Predictions of a model fitted to DFT for real and hypothetical materials.

With ML-HSE06, we obtain for the (010) surface of CsGdZnO3 (Cmcm) (from the bulk band edges) an ionization potential of 3.69 eV.
With ML-HSE06, we obtain for chalcopyrite ZnSiSb2 (110) (from the bulk band edges) an ionization potential of 4.85 eV.
Calculations on monoclinic KCa2IO6 (001) (P21/c) (from the bulk band edges) with ML-r²SCAN yield an ionization potential of 4.31 eV.
With ML-HSE06, we obtain for triclinic CaFe2(P2O7)2 (001) (P-1) (from the bulk band edges) an ionization potential of 9.02 eV.
Calculations on the (110) surface of Ni(FeF4)2 (C2/c) (from the bulk band edges) with ML-HSE06 yield an ionization potential of 11.00 eV.
Calculations on tetragonal Sc3AlO6 (111) (P4/n) (from the bulk band edges) with ML-r²SCAN+rVV10 yield an ionization potential of 6.83 eV.
With ML-HSE06, we obtain for the (100) surface of KTl2TaS4 (Pmn21) (from the bulk band edges) an ionization potential of 5.63 eV.
Calculations on hexagonal Y2MgMnO6 (11-20) (P63mc) (from the bulk band edges) with ML-HSE06 yield an ionization potential of 6.87 eV.
Calculations on monoclinic HfZrCo2Sb2 (021) (Pm) (from the bulk band edges) with ML-r²SCAN+rVV10 yield an ionization potential of 4.38 eV.
Calculations on orthorhombic MgPa2O6 (101) (Pnnm) (from the bulk band edges) with ML-r²SCAN yield an ionization potential of 6.75 eV.
Calculations on orthorhombic FeSbO4 (010) (Pnc2) (from the bulk band edges) with ML-HSE06 yield an ionization potential of 9.03 eV.
With ML-r²SCAN, we obtain for trigonal Sr2H3Br (10-10) (P-3m1) (from the bulk band edges) an ionization potential of 4.31 eV.
With ML-HSE06, we obtain for triclinic TlGaSi3O8 (01-1) (P-1) (from the bulk band edges) an ionization potential of 8.14 eV.
With ML-r²SCAN+rVV10, we obtain for monoclinic RbPHS3 (010) (C2/m) (from the bulk band edges) an ionization potential of 5.37 eV.
Calculations on the (010) surface of Bi2Ti2O7 (C2/m) (from the bulk band edges) with ML-r²SCAN yield an ionization potential of 5.74 eV.
Calculations on tetragonal Ag4MnO4 (111) (P42/n) (from the bulk band edges) with ML-HSE06 yield an ionization potential of 6.27 eV.